Values estimated by a neural network for possibly hypothetical materials (not first-principles results).

Crystal; Space group; Case; Method; Remark; Result
Zn2MgF6; C2/c; -; ML-HSE06 hybrid DFT; -; predicted band gap 6.8 eV
TiAl(101)/Pd2Si(0001) stack; -; -; ML-r2SCAN+rVV10; this method failed a lab check; work of separation 3.3 J/m²
monoclinic Ag2Ge2As2O5S; P21; (101) slab; ML-r2SCAN meta-GGA; -; ionization potential 5.8 eV
amorphous Hf62Cu29Ti9 oxide; -; -; ML-r2SCAN with HSE06's shift; "a learned potential made the glass; this method failed a lab check"; predicted Tauc gap 4.1 eV
Tl/BP(001) stack; -; -; ML-r2SCAN meta-GGA; -; interface energy 1.1 J/m²
FeSe2; Pnnm; N on Se's site, in the growth that favours it most; ML-r2SCAN with HSE06 band edges; further charges may be stable; formation energy with Fermi level in mid gap 4.3 eV
amorphous SiO2/HfO2 interface modified by an oxide layer of 50 at.% Ag and 50 at.% Nb on a cation basis; -; -; ML-r2SCAN meta-GGA; "a learned potential made the glass; this method failed a lab check; the HfO2 is largely crystalline"; threshold shift -0.64 V
monoclinic GaAl2Sb3; Cc; Sb self-interstitial (Sb(i)); ML-HSE06 hybrid DFT; further charges may be stable; transition level above valence band (0/-1) 0.7 eV
TlAu(SeN3S2)2·3H2O; P-1; -; ML-r2SCAN+rVV10; -; hole mass 3.0 m_e
hexagonal Rb9Na9Te4; P-6m2; pair of Na_Te and Te_Na antisite defects, charge: 0; ML-r2SCAN meta-GGA; -; energy to exchange two nearby atoms 0.9 eV
MoSi2(110)/ML SnS2; -; -; ML-r2SCAN+rVV10 with HSE06 band edges; this method failed a lab check; electron barrier 0.3 eV
triclinic C16H14MnN3O4; P-1; -; ML-r2SCAN+rVV10; without LO-TO splitting; highest zone-center phonon 3256 cm-1
orthorhombic NiGe; Pnma; (001) slab; ML-r2SCAN meta-GGA; -; adsorption energy of O by r2SCAN 0.6 eV
Mg7CdSi7SO24; C2/c; at 300 K; ML-r2SCAN meta-GGA; -; isotopically pure lattice thermal conductivity 5 W/(m K)
monoclinic Nd8ZrSc2SnTe8Se10; Cm; -; ML-r2SCAN+rVV10; -; bulk modulus 48 GPa
crystalline VZrN2/amorphous HfSiO4 interface, with 7 interfacial O atoms per nm²; -; -; ML-r2SCAN meta-GGA; "a learned potential made the glass; this method failed a lab check"; effective work function 5.0 eV